Approximate values from a learned model for known or invented materials (not first-principles results).

crystal & space group & theory & formation enthalpy [eV per atom] \\
\hline
SrBa2AsCl3 & P4/mmm & ML-r2SCAN+rVV10 & -2.42 \\
Na3Y2ScSe6 & C2/m & ML-r2SCAN meta-GGA & -1.94 \\